Estimated by a model fitted to DFT

Task: estimate the ML-predicted r2SCAN result for the +1 state of Li_Si–V_Si pair in 4H-SiC.
Answer: long-range migration barrier 4.24 eV